Output of a DFT surrogate for real and hypothetical materials

We ran ML-r²SCAN+rVV10 and r²SCAN on ZnAl2Te4 [I-4] and found that its elastic constant (C66) is 31.2 GPa.
When Mg2Sb3PSe5 [#160] (at a temperature of 300 K) is calculated with ML-r²SCAN+rVV10, the four phonon percent of heat carrying phonons scattering is 10.2.
We ran ML-r²SCAN on Sr2NiGe2 [#12] and found that its universal anisotropy index is 0.76.
We ran ML-r²SCAN on ordered Ba0.5Sr0.5AgSF [#99] and found that its elastic constant (C66) is 27.1 GPa.
When AuVSe4 [Cm] is calculated with ML-r²SCAN+rVV10, the states at the Fermi level is 0.102 per eV per atom.
We ran ML-r²SCAN on the MgFeOS(130) surface [#36] and found that its filled surface states above valence top is 0.206 eV.
We ran ML-r²SCAN on KLi2GaO3 [#62] (at a temperature of 300 K) and found that its median lifetime (heat carriers) is 3.10 ps.
When Nb8Zn3Ni4Ge8Pt [#156] is calculated with ML-r²SCAN, the states at Fermi level with spin-orbit coupling is 0.311 per eV per atom.
We ran ML-r²SCAN+rVV10 shifted to the HSE06 gap on Tl2SrMgCl6 [#148] and found that its efficiency of an ideal solar cell 0.5 μm thick by direct absorption is 0.0 %.
We ran ML-r²SCAN+rVV10 on BaBiTe [Cmmm] and found that its magnetic moment is 0.000 μB/atom.
When Mn4GeB7 [#148] is calculated with ML-r²SCAN, the size of the spin polarisation at Fermi level is 1.0 %.
When Ti5Al4WC3N3 [P31m] is calculated with ML-GGA-PBEsol, the states at Fermi level is 0.305 per eV per atom.
We ran ML-r²SCAN on YMnAl7Ga5 [P4mm] and found that its rms Fermi velocity is 5.80 ×10⁵ m/s.
We ran ML-r²SCAN on SrLaCu2Ga2 [P-3m1] and found that its interband ε2 (1 eV) is 30.8.
We ran ML-r²SCAN shifted to the HSE06 gap on Sr5Nb4O15 [#164] and found that its efficiency of an ideal solar cell 0.5 μm thick by direct absorption is 0.0 %.
We ran ML-r²SCAN+rVV10 on Fm-3m BaO(100) on Pa-3 MgTe2(110), fit 2 and found that its interface dipole is -2.00 eV.
When CaMg3Au8 [#160] is calculated with ML-r²SCAN, the elastic constant (C12) is 86 GPa.
When C on N's site in La5O2NS4 [C2/m] (in the growth that favours it most) is calculated with ML-r²SCAN with HSE06 band edges (remark: further charges may be stable), the formation energy with Fermi level at valence band top (charge -1) is 3.50 eV.
We ran ML-r²SCAN on Co3LuAlO6 [#160] (at a temperature of 300 K) and found that its frequency below which heat is carried (90%) is 160 cm-1.
When ReRuRh2 [#12] is calculated with ML-r²SCAN, the magnetic moment is 0.000 μB/atom.
We ran ML-r²SCAN on YAu12 [#139] and found that its elastic constant (C44) is 15.6 GPa.
When Ba4MnZn3 [#123] is calculated with ML-r²SCAN, the cohesive energy with spin-orbit coupling is 2.09 eV/atom.
We ran ML-r²SCAN on Ca15OsO16 [#63] and found that its formation energy with spin-orbit coupling is -3.00 eV/atom.
We ran ML-r²SCAN on Ti3Nb3Ir2 [R32] and found that its lowest plasma frequency is 3.42 eV.
When RbSi3Sb3 [#55] is calculated with an ML model of an independent-particle absorption spectrum (r²SCAN, shifted to G0W0's gap), the refractive index at 589 nm is 3.83.
When ScGaRu2 [#123] is calculated with ML-r²SCAN, the Poisson ratio is 0.312.
When Ba3ZrAs4 [#62] is calculated with ML-r²SCAN+SOC, the conduction spin splitting coefficient α is 0.0000 eV Å.
When the interface of InAs1−xPx (x = 0.3125) with InxGa1−xAs (x = 0.5) on GaSb(001) is calculated with ML-HSE06+SOC, the predicted first layer's gap is 0.461 eV.
We ran ML-r²SCAN+rVV10 on Tb12Nd18Co10Cu5 [#162] and found that its density is 7.77 g/cm³.
We ran ML-r²SCAN on CsCuMoTe4 [#82] and found that its widest phonon gap is 66 cm-1.
When LaCu3Al2 [#191] is calculated with ML-r²SCAN, the mean sound speed is 3.04 km/s.
When Sr2Au7Sn [P-4m2] is calculated with ML-r²SCAN, the daylight through a 10 nm film is 40.8 %.